ML-r²SCAN with HSE06 band edges gives the interface between PdGa5 and CdZnTe2 (001) (remark: this method failed a lab check) a Schottky barrier height for electrons of 0.55 eV.